* glassy HfAlZrO$_x$ (Hf:Al:Zr = 46:32:22): ML-r2SCAN with HSE06's shift (remark: a learned potential made the glass; this method failed a lab check) estimated Tauc gap 5.4 eV
* glassy Bi-Al-O-N (cation ratio Bi:Al = 90:10, N/(N+O) = 0.5): ML-r2SCAN with HSE06's shift (remark: a learned potential made the glass; this method failed a lab check) estimated Tauc gap 2.1 eV
* amorphous Si12Ge10Te66Se12: ML-r2SCAN with HSE06's shift (remark: a learned potential made the glass; this method failed a lab check) estimated Tauc gap 0.8 eV
* amorphous Ge14Te61S25: ML-r2SCAN with HSE06's shift (remark: a learned potential made the glass; this method failed a lab check) estimated Tauc gap 0.7 eV